The following values are all machine-learning estimates of the named functional's results, rather than calculations or measurements. Some random noise has been added.

The ML-predicted hybrid DFT (HSE06) number for the binding energy (positive if they attract) (between neutral defects) of W at the Si position neighboring P at the C position (W_Si–P_C) in 4H-silicon carbide is 2.54 eV.
Property: complex binding energy (positive = bound) for neutral pair from neutral constituents; system: the Ti–H complex (Ti_{i}–H_{O}) in θ-aluminium oxide; ML-predicted hybrid DFT (HSE06) value: 1.6 eV.
If you need the association energy (> 0 is attractive) for neutral defects for the Mn-Se pair (Mn_i–Se_O) in rhombohedral AlLaO3, ML-predicted hybrid DFT (HSE06) gives 0.3 eV.
Density functional theory with ML-predicted hybrid DFT (HSE06) puts the binding energy (positive if they attract) (between neutral defects) for a Bi–F defect pair (Bi_C–F_C) in diamond (carbon) at about 4.4 eV.
This section concerns the first-neighbour pair formed by an extra Sc atom on the monolayer and La at a site normally held by Mo in 1L-MoS2, whose neutral-pair binding energy in ML-predicted hybrid DFT (HSE06) is 3.2 eV.
Here the association energy (neutral defects, isolated defects minus complex) for a defect pair of a H dopant on an O site and Pt in an interstitial position in ZnGaInO₄ (P2/m, ordered alloy phase) is given by ML-predicted hybrid DFT (HSE06) as about 2.81 eV.
At the ML-predicted hybrid DFT (HSE06) level, the E_bind (positive means attraction) for neutral pair from neutral constituents for substitutional fluorine on the sulfur site neighboring substitutional germanium on the zinc site in zincblende zinc sulphide is 2.2 eV.
With exchange and correlation described by ML-predicted hybrid DFT (HSE06), the complex binding energy (positive means attraction) for neutral defects for the (F_O + C_Ti) complex in rutile (TiO2) is 0.85 eV.
The complex binding energy for neutral defects (energy cost of separating the pair) obtained with ML-predicted hybrid DFT (HSE06) for N in an interstitial position next to substitutional Ag on the Ga site in beta-Ga2O3 (C2/m) is 1.7 eV.
Q: What is the ML-predicted hybrid DFT (HSE06) association energy for neutral defects (energy released on pairing) for Te on O's site next to interstitial W in ceria (CeO2) (Fm-3m)? A: about -0.2 eV.
The ML-predicted hybrid DFT (HSE06) data give the E_b (neutral pair from neutral constituents, isolated defects minus complex) for the phosphorus-niobium pair (P(As)–Nb(i)) in CuAu-I ordered In0.5Ga0.5As (P-4m2, compositionally ordered alloy) as about 0.2 eV.
Method: ML-predicted hybrid DFT (HSE06); property: binding energy (energy released when two neutral defects form a neutral pair); structure: a complex of the Bi_Se substitutional defect and one Au atom in place of a host Mo atom at nearest-neighbour separation in 1L-MoSe2; value: 1.47 eV.
For a nearest-neighbor C_O–Ti_i pair in rhombohedral lanthanum aluminate, the binding energy of the complex for neutral pair from neutral constituents (isolated defects minus complex) at the ML-predicted hybrid DFT (HSE06) level of theory is 5.36 eV.
The ML-predicted hybrid DFT (HSE06) number for the binding energy (positive if they attract) (between neutral defects) of $\mathrm{Au_{In}}$–$\mathrm{Bi_{P}}$ in zinc-blende InP (F$\bar{4}$3m, No. 216) is about 0.57 eV.
Note on a pair made of Ca at the Ce position and interstitial H (Ca_{Ce}–Hᵢ) in ceria (CeO₂): binding energy (positive if they attract) (between neutral defects) with ML-predicted hybrid DFT (HSE06) is 3.8 eV.
Next is H on O's site next to interstitial Sc in β-Ga2O3 (C2/m), where ML-predicted hybrid DFT (HSE06) puts the complex binding energy for neutral defects (positive means attraction) at -0.2 eV.
For a pair made of W on the Ga site and F on the P site in 3C-gallium(III) phosphide, the pairing energy (neutral defects, isolated defects minus complex) at the ML-predicted hybrid DFT (HSE06) level of theory is 0.59 eV.
